Task: estimate the ML-r²SCAN+rVV10 result for the LiYF4(112)/Zn(0001) interface (remark: this method failed a lab check).
Answer: work of separation 0.3 J/m²

Q: What does ML-r²SCAN+rVV10 give for Ca(111) on GeO2(101) (rutile structure) (remark: this method failed a lab check)?
A: The work of separation is 3.6 J/m².

Task: estimate the ML-r²SCAN+rVV10 result for the NiGe(011)/Rh(001) interface (remark: this method failed a lab check).
Answer: work of separation 3.8 J/m²

Task: estimate the ML-r²SCAN+rVV10 result for the CaO(001)/CuAu(101) interface (remark: this method failed a lab check).
Answer: work of separation 0.9 J/m²

Task: estimate the ML-r²SCAN+rVV10 result for the BaF2(110)/Tl(0001) interface (remark: this method failed a lab check).
Answer: work of separation 0.3 J/m²

Q: What does ML-r²SCAN+rVV10 give for NiAl(110) on MoC(10−11) (tungsten carbide structure) (remark: this method failed a lab check)?
A: The work of separation is 3.2 J/m².

Q: What does ML-r²SCAN+rVV10 give for the rock salt-structured TaN(110)/Fe(110) interface (remark: this method failed a lab check)?
A: The work of separation is 4.2 J/m².

Q: What does ML-r²SCAN+rVV10 give for the Y-terminated YB2(0001)/Sb(0001) interface (remark: this method failed a lab check)?
A: The work of separation is 1.5 J/m².

Task: estimate the ML-r²SCAN+rVV10 result for Cu(001) on VN(001) (rock salt structure) (remark: this method failed a lab check).
Answer: work of separation 1.9 J/m²

Q: What does ML-r²SCAN+rVV10 give for Au(111) on TiO2-ended BaTiO3(001) (cubic perovskite structure) (remark: this method failed a lab check)?
A: The work of separation is 0.9 J/m².

Q: What does ML-r²SCAN+rVV10 give for the YF3(001)/Tl(0001) interface (remark: this method failed a lab check)?
A: The work of separation is 0.4 J/m².

Q: What does ML-r²SCAN+rVV10 give for the B-terminated ZrB2(0001)/Pd(001) interface (remark: this method failed a lab check)?
A: The work of separation is 4.9 J/m².

Task: estimate the ML-r²SCAN+rVV10 result for Fe(110) on YF3(001) (β-YF3 structure) (remark: this method failed a lab check).
Answer: work of separation 0.9 J/m²

Task: estimate the ML-r²SCAN+rVV10 result for the MgGa2O4(001)/TiAl(101) interface (remark: this method failed a lab check).
Answer: work of separation 1.3 J/m²

Q: What does ML-r²SCAN+rVV10 give for Sn(100) on Bi2O3(010) (bismite structure) (remark: this method failed a lab check)?
A: The work of separation is 0.5 J/m².

Q: What does ML-r²SCAN+rVV10 give for CuZn(110) on C(001) (diamond structure) (remark: this method failed a lab check)?
A: The work of separation is 2.9 J/m².

Q: What does ML-r²SCAN+rVV10 give for the LiCl(110)/Cu(111) interface (remark: this method failed a lab check)?
A: The work of separation is 0.5 J/m².

Task: estimate the ML-r²SCAN+rVV10 result for Rh(111) on B-ended Ta2B(001) (CuAl2 structure) (remark: this method failed a lab check).
Answer: work of separation 5.4 J/m²

Q: What does ML-r²SCAN+rVV10 give for Cu(111) on WB(112) (α-MoB structure) (remark: this method failed a lab check)?
A: The work of separation is 3.5 J/m².

Q: What does ML-r²SCAN+rVV10 give for the MgF2(110)/Au(111) interface (remark: this method failed a lab check)?
A: The work of separation is 0.5 J/m².

Q: What does ML-r²SCAN+rVV10 give for the SrMoO4(112)/Hf(0001) interface (remark: this method failed a lab check)?
A: The work of separation is 2.5 J/m².

Task: estimate the ML-r²SCAN+rVV10 result for the Nb-terminated NbB2(0001)/Ru(0001) interface (remark: this method failed a lab check).
Answer: work of separation 6.0 J/m²

Q: What does ML-r²SCAN+rVV10 give for Fe(110) on BeO(11−20) (wurtzite structure) (remark: this method failed a lab check)?
A: The work of separation is 1.1 J/m².

Task: estimate the ML-r²SCAN+rVV10 result for the MgWO4(010)/CuZn(110) interface (remark: this method failed a lab check).
Answer: work of separation 0.5 J/m²

Task: estimate the ML-r²SCAN+rVV10 result for Ir(001) on BaF2(110) (fluorite structure) (remark: this method failed a lab check).
Answer: work of separation 0.6 J/m²

Task: estimate the ML-r²SCAN+rVV10 result for the B-terminated MoB2(0001)/Ce(001) interface (remark: this method failed a lab check).
Answer: work of separation 4.4 J/m²

Task: estimate the ML-r²SCAN+rVV10 result for Ta(110) on CaZrO3(001) (orthorhombic perovskite structure) (remark: this method failed a lab check).
Answer: work of separation 2.2 J/m²

Q: What does ML-r²SCAN+rVV10 give for the corundum-structured Ga2O3(0001)/Cu(111) interface (remark: this method failed a lab check)?
A: The work of separation is 1.3 J/m².

Task: estimate the ML-r²SCAN+rVV10 result for Sr(111) on Mo2N(100) (anti-anatase structure) (remark: this method failed a lab check).
Answer: work of separation 1.8 J/m²

Task: estimate the ML-r²SCAN+rVV10 result for the N-terminated Ta2N(11−21)/W(110) interface (remark: this method failed a lab check).
Answer: work of separation 3.9 J/m²

Task: estimate the ML-r²SCAN+rVV10 result for Os(0001) on SrO(110) (rock salt structure) (remark: this method failed a lab check).
Answer: work of separation 1.4 J/m²

Task: estimate the ML-r²SCAN+rVV10 result for the MoN(10−10)/CuPd(110) interface (remark: this method failed a lab check).
Answer: work of separation 2.6 J/m²